Crystal, Symmetry, System, Functional, Result
ZnSeF₆, No. 161, "neutral missing zinc atom (VZn), Zn-rich limit", ML-r2SCAN, formation energy E_f 7.30 eV
CdBe₄Te₅, No. 160, (01-18) face, ML-r²SCAN+rVV10, IP 5.35 eV